Rough figures, taken from calculations and perturbed at random

Calculations on F(O)–N(i) in m-HfO2 with approximate HSE06 (remark: F_O–N_i can rearrange into a lower defect; N_i can rearrange into a lower defect) yield a pair binding energy (isolated defects minus complex) for F(O)[+] + N(i)[+] ⇌ (F(O)–N(i))[2+] of -0.22 eV.